Machine-learning estimates, not calculations

YCu5(10-10) (P6/mmm) on top of scandium monosilicide (111) (Cmcm) was studied in ML-estimated r²SCAN+rVV10, where its work of separation equals 2.6 J/m².
P21/m NbSe3(001) on Fm-3m RbCl(100) was studied in ML-estimated r²SCAN+rVV10 (remark: this method failed a lab check: work of separation), where its work of separation equals 0.23 J/m².